# Learned estimates of DFT results for real and hypothetical materials

According to ML-r2SCAN, MgSc2W3(201) in #62 has an E_surf of 1.72 J/m2.
According to ML-r2SCAN, La2PtGa7(102) in #99 has an E_surf of 0.98 J/m2.
According to ML-r2SCAN, FeGa2Sn in #2 has a predicted band gap of 0.00 eV.
At the ML-r2SCAN+rVV10 with HSE06 band edges level, monolayer BiOCl on AuIn2(111) (remark: this method failed a lab check) shows an n-type SBH of -0.29 eV.
At the ML-r2SCAN with HSE06 band edges level, substitutional Si on the Al site in Ga7AlO12 in #2 (at the defect's most favorable μ limit) (remark: further charges may be stable) shows a formation energy ΔEf with the Fermi level at the center of the bandgap of -0.11 eV.
At the ML-r2SCAN with HSE06 band edges level, Ga on the As site in GaAs in #216 (at the defect's most favorable μ limit) (remark: further charges may be stable) shows a formation energy ΔEf with the Fermi level at the center of the bandgap of 1.27 eV.
At the ML-r2SCAN with HSE06's shift level, amorphous 81.1SiO2·7.4Al2O3·6.9B2O3·4.6MgO (remark: a learned potential made the glass; this method failed a lab check) shows a predicted band gap energy by the Tauc method of 7.27 eV.
According to ML-r2SCAN, Ca4ZnO5 in #166 has a predicted band gap of 3.93 eV.
According to ML-r2SCAN+rVV10, Na2MnIn2Bi2Te8 in #11 has an electron effective mass of 0.30 mₑ.
At the ML-HSE06 level, C2H10N2Nd2O16S4 in #2 shows a high-frequency dielectric constant of 2.58.
According to ML-HSE06, Rb14Bi2Te21S3 in #71 has a predicted band gap of 1.29 eV.
At the ML-r2SCAN+rVV10 with HSE06 band edges level, LiRhO2 (10-14) (R-3m) on a CdS (10-10) (P63mc) substrate shows a valence band offset ΔEv (positive if lower in CdS) of 0.36 eV.
At the ML-HSE06 level, Cs4PdCl8 in #12 shows a predicted band gap of 2.26 eV.
At the ML-r2SCAN level, Sr2BrClF2 in P4mm (remark: without LO-TO splitting) shows an ω_max(Γ) of 302 cm⁻¹.
At the ML-r2SCAN level, SnP3 on InP(001) shows an interfacial energy of 0.62 J/m2.
According to ML-r2SCAN+rVV10, KMg4HgRhSe7(210) in #82 has an E_vac − E_VBM of 4.98 eV.